Crystal, Symmetry, System, Method, Remark, Result
MnCrSe2, C2/m, -, ML-GW (G₀W₀@r2SCAN), -, estimated band gap 1.2 eV
RbLaSe2(0001)/MoSi2(001), -, -, ML-r2SCAN+rVV10, this method failed a lab check, work of separation 0.3 J/m²
Ca9Nb7O24, #148, -, ML-r2SCAN meta-GGA, -, resistivity at 300 K 75 μΩ cm
CaMg2S3, #164, temperature: 300 K, ML-r2SCAN meta-GGA, -, isotopically pure lattice thermal conductivity 8 W/(m K)